Estimated by a model fitted to DFT

Pt(111) (Fm3̄m) on Pd₃Sn(111) (Pm3̄m) by estimated r²SCAN+rVV10 => W_sep 3.71 J/m²
LaGa₂(0001) (P6/mmm) on YPt₂(110) (Fd3̄m) by estimated r²SCAN+rVV10 => W_sep 2.95 J/m²
TiB₂(101̄1) (P6/mmm) on YIr₂(110) (Fd3̄m) by estimated r²SCAN+rVV10 => W_sep 4.14 J/m²
MgAu(111) (Pm3̄m) on MnIr(112) (P4/mmm) by estimated r²SCAN+rVV10 => W_sep 3.04 J/m²
Pmmn TaNi3(001) on Cmcm ScGe(001) by estimated r²SCAN+rVV10 => W_sep 3.31 J/m²
Ca₂SiO₄(100) (Pnma) on MgI₂(011̄1) (P3̄m1) by estimated r²SCAN+rVV10 => W_sep 0.96 J/m²
Fe₄N(100) (Pm3̄m) on RbF(100) (Fm3̄m) by estimated r²SCAN+rVV10 (remark: this method failed a lab check: work of separation) => W_sep 0.81 J/m²
Ti₃AlC(100) (Pm3̄m) on Sb₂Se₃(100) (Pnma) by estimated r²SCAN+rVV10 (remark: this method failed a lab check: work of separation) => W_sep 2.07 J/m²
As₂Te₃(201) (C2/m) on CuAlS₂(101) (I4̄2d) by estimated r²SCAN+rVV10 => W_sep 0.29 J/m²
Ag₃Sn(100) (Pmmn) on ZrO₂(111) (Fm3̄m) by estimated r²SCAN+rVV10 (remark: this method failed a lab check: work of separation) => W_sep 0.6 J/m²
Ag₂O₃(010) (Fdd2) on BaO(100) (Fm3̄m) by estimated r²SCAN+rVV10 => W_sep 1.37 J/m²
W₂C(010) (Pbcn) on CoPt(101) (P4/mmm) by estimated r²SCAN+rVV10 => W_sep 4.72 J/m²